Approximate values from a learned model for real and hypothetical materials (not simulated directly)

crystal & symmetry & case & functional & remark & result \\
\hline
monoclinic TaS$_3$(10$\bar{2}$) on hexagonal PtSn(10$\bar{1}$0) & - & - & ML-r2SCAN+rVV10 & this method failed a lab check & interfacial work of separation 0.53 J/m² \\
Ti$_4$Li$_2$O$_9$ & #12 & neutral lithium-site vacancy, Li-rich conditions & ML-DFT (r2SCAN) & - & formation energy E$_f$ 5.38 eV \\
W$_{75}$Ir$_7$P$_{18}$ metallic glass & - & - & ML-DFT (r2SCAN) & a learned potential made the glass & energy of formation 0.16 eV/atom \\
amorphous Ba93Te7 oxide & - & - & ML-r2SCAN with HSE06's shift & a learned potential made the glass; this method failed a lab check & estimated Tauc gap 3.48 eV \\
KZnLu3O6 & P-1 & - & ML-DFT (r2SCAN) & - & electron effective mass 0.49 mₑ \\
P63/mmc Na3Sb(10-10) on F-43m GaN(111)A & - & - & ML-r2SCAN+rVV10 with HSE06 band edges & - & valence band offset ΔE$_v$ (positive if lower in GaN) 1.45 eV \\
Mo$_4$Ac$_3$O$_{16}$F & #2 & oxygen-on-fluorine antisite defect & ML-r2SCAN with HSE06 band edges & further charges may be stable & trap level E$_t$ − E$_v$ (-1/0) 2.13 eV \\
RaCu(AsO4)F & P212121 & - & ML-r2SCAN+U & - & formation enthalpy -2.13 eV/atom \\
Na(110)–BaO(110) (rock salt type) interface & - & - & ML-r2SCAN+rVV10 with HSE06 band edges & - & electron injection barrier 0.16 eV \\
tetragonal InGaP$_2$(100) [zincblende (110)] on monoclinic Nb$_2$Se$_3$(10$\bar{1}$) & - & - & ML-r2SCAN+rVV10 & this method failed a lab check & interfacial work of separation 0.47 J/m² \\
W$_3$IrCo$_4$Zn$_2$Ti$_6$ & #123 & - & ML-DFT (r2SCAN) & - & free-carrier plasma frequency 2.91 eV \\
Al$_6$RhFe$_5$ (102) surface & #10 & - & ML-RPBE & - & ΔE_H (RPBE) -0.48 eV \\